| Crystal | Space group | Functional | Mean linear thermal expansion at 300 K [ppm/K] |
|---|---|---|---|
| Cu2Na3KP2 | Pbcm | ML-DFT-r2SCAN | 26 |